Estimates for ideal, clean interfaces

At the ML-r²SCAN+rVV10 level, a TaTe4(110)/V3S(100) stack shows a work of separation of 2.1 J/m².

According to ML-r²SCAN+rVV10, a Ta3AlC2(0001)/LaRh2(111) stack has a work of separation of 3.5 J/m².

According to ML-r²SCAN+rVV10, Fm-3m Fe3Si(110) on P21/m TaS3(10-2) has a work of separation of 1.5 J/m².

According to ML-r²SCAN+rVV10, the Sb(0001)–Co-terminated CoSi(111) (FeSi structure) interface (remark: this method has passed no lab check, and failed one on pairs that react) has a work of separation of 1 J/m².

According to ML-r²SCAN+rVV10, a TiGe2(010)/cubic La(100) stack has a work of separation of 2.5 J/m².

At the ML-r²SCAN+rVV10 level, a TiN(100)/LiTl(110) stack shows a work of separation of 1 J/m².

At the ML-r²SCAN+rVV10 level, Pm-3m ScPd3(111) on P-6m2 WN(10-10) shows a work of separation of 2.2 J/m².

According to ML-r²SCAN+rVV10, an AlSb(111)B/B(10-11) stack has a work of separation of 2 J/m².

According to ML-r²SCAN+rVV10, Cmcm YGe3(001) on Fm-3m YP(100) has a work of separation of 1 J/m².

According to ML-r²SCAN+rVV10, a LaSe(100)/OsAl2(001) stack (remark: this method failed a lab check: work of separation) has a work of separation of 1.7 J/m².

At the ML-r²SCAN+rVV10 level, the Al(111)–Si-terminated CoSi(111) (FeSi structure) interface (remark: this method has passed no lab check, and failed one on pairs that react) shows a work of separation of 3.1 J/m².

At the ML-r²SCAN+rVV10 level, a CaTiO3(010)/rhombohedral LaAlO3(01-12) stack shows a work of separation of 2.2 J/m².

At the ML-r²SCAN+rVV10 level, Fm-3m Co2MnSn(111) on P3221 SiO2(10-10) (remark: this method failed a lab check: work of separation) shows a work of separation of 2.7 J/m².

According to ML-r²SCAN+rVV10, a CoSi2(111)/RbLuO2(10-14) stack (remark: this method failed a lab check: work of separation) has a work of separation of 1.1 J/m².

According to ML-r²SCAN+rVV10, P63/mmc Ta2AlC(0001) on P-62m Pd2Si(0001) has a work of separation of 4.3 J/m².

At the ML-r²SCAN+rVV10 level, P63/mmc Tm(0001) on I4/mcm W5Si3(101) shows a work of separation of 3.8 J/m².

According to ML-r²SCAN+rVV10, a Nb2GaC(0001)/NbGa3(101) stack has a work of separation of 4.1 J/m².

According to ML-r²SCAN+rVV10, Pm-3m SrZrO3(100) on I4/mmm Ba3In2O6(001) has a work of separation of 2.6 J/m².

According to ML-r²SCAN+rVV10, a PtSi(011)/Fe(110) stack has a work of separation of 3.4 J/m².

At the ML-r²SCAN+rVV10 level, a MgB2(10-11)/InAs(111)A stack (remark: this method failed a lab check: work of separation) shows a work of separation of 1 J/m².

According to ML-r²SCAN+rVV10, a ThN(100)/Nb5B6(010) stack has a work of separation of 2.5 J/m².

According to ML-r²SCAN+rVV10, P-3m1 ZrS2(0001) on P42/m La2Pd2O5(100) has a work of separation of 0.4 J/m².

According to ML-r²SCAN+rVV10, a NbIr3(111)/MoC(10-10) stack has a work of separation of 5.2 J/m².

At the ML-r²SCAN+rVV10 level, Fm-3m Rh(111) on I-42d AgAlTe2(103) (remark: this method failed a lab check: work of separation) shows a work of separation of 2.4 J/m².